Machine-learning estimates, not calculations

| Compound | Space group | Case | Functional | Result |
|---|---|---|---|---|
| 4H-SiC | - | complex of an As atom occupying a Si site and a Sn atom occupying a Si site | ML-predicted HSE06 | energy gain upon As_Si(+1) + Sn_Si(0) → As_Si–Sn_Si(+1) -0.03 eV |
| wurtzite AlN | P63mc | vacancy of Al next to interstitial C | estimated HSE06 | binding energy (Fermi level at mid-gap) 4.87 eV |